Within ML-r²SCAN+rVV10, Th4GeTe4 [Cmmm] (remark: without LO-TO splitting) is found to have a highest zone-center phonon of 181 cm⁻¹. Within ML-r²SCAN and r²SCAN+rVV10, SnSeTe [No. 46] is found to have an electronic permittivity of 7.8.